Estimates, from a fitted model

For each compound: ML-estimated photoelectric work function [eV]; ML-estimated thermal conductivity [W/(cm K)]; ML-estimated highest optical mode frequency [meV]; ML-estimated temperature of fusion [K]; ML-estimated bulk modulus K [GPa]
AgBaPSe: 4.24 0.0127 35 1353 46.7
AlSiH5N2O3: 4.83 0.0266 400 868 40.0
TlBi0.32Sb0.68Te2: 4.77 0.0079 15 864 35.6
CsNi2As2: 1.29 0.108 35 1260 38.8
La0.8Ba0.2B6: 2.48 0.71 140 2935 168
Al4Ca: 3.65 0.356 46 1096 61
Fe1.9312Cr0.9088O4: 4.94 0.082 85 1899 174
RuC: 4.93 0.73 72 2108 314
SnB2: 4.67 0.60 110 1383 126
TiGe: 4.20 0.078 42 1821 135
BaH6: 3.89 0.0245 280 529 19.7
Sc8Ga17.48Si28.52: 4.42 0.246 47 965 84
Zn1.14Sn0.86K2: 2.10 0.0124 25 796 17.1
Ti0.27W0.73C: 4.67 0.356 92 2998 368
La3GeAgSe7: 4.64 0.0074 33 1457 56
Zn1.3Sn0.7N2: 4.65 0.240 85 1601 140